Surrogate-model predictions

Within estimated HSE06, Cl replacing a Si atom beside Ag at a Si site in Si-I is found to have a E_B (neutral) of 3.05 eV. A complex of one Na atom in an interstitial position and a single C atom replacing Si at nearest-neighbour separation in beta-Si3N4 was studied in ML-HSE06, where its energy released by the reaction C_Si(-2) + Na_i(-1) → C_Si–Na_i(-3) equals 2.91 eV. Hf on Al's site next to Mo on Al's site in wurtzite AlN was studied in ML-estimated HSE06, where its pair binding energy for a Fermi level at the valence band's top equals -1.66 eV. A vacancy of Hf next to interstitial Na in HfSiO4 (space group I41/amd) was studied in ML-HSE06, where its binding energy (positive if they attract) (Fermi level at the conduction band's bottom) equals 1.83 eV. Within surrogate HSE06, the nearest-neighbour configuration of an extra H atom between lattice sites and substitutional As on the O site in wurtzite BeO is found to have a stabilization energy of the pair in As_O(+1) + H_i(+1) → As_O–H_i(+2) of -0.19 eV. Within estimated HSE06, an interstitial N atom paired with Hf at a site normally held by O at nearest-neighbour distance in monoclinic HfO2 is found to have a reaction energy gain for Hf_O(+2) + N_i(-1) → Hf_O–N_i(+1) of 3.82 eV. Interstitial Cl beside Al replacing a Si atom in 4H-SiC was studied in ML-estimated HSE06, where its binding energy of the -2 complex equals 0 eV. Ga-site Re paired with a vanadium interstitial in monoclinic Ga$_{2}$O$_{3}$ was studied in surrogate HSE06, where its E$_{bind}$ for Fermi level at the host's own trapped hole's level (positive if bound) equals -3.94 eV. The 1NN complex of Al substituting for Ga with one Ge atom in place of a host Ga atom in zinc-blende GaAs was studied in ML-HSE06, where its binding energy in the neutral charge state equals -0.02 eV. An extra K atom between lattice sites immediately neighbouring a vacancy left by a missing O atom in α-quartz SiO2 was studied in estimated HSE06, where its binding energy (positive if they attract) (v_O(+2) + K_i(+1) → v_O–K_i(+3)) equals -1.18 eV. Within surrogate HSE06, a nearest-neighbor pair of Sn at a Mo site and Nb substituting for Mo in 2H-MoS2 is found to have a binding energy in the neutral charge state of -0.07 eV. One Pt atom in place of a host C atom and the V_C defect side by side in diamond was studied in surrogate HSE06, where its fixed-charge binding energy (q = +1) equals 8.68 eV.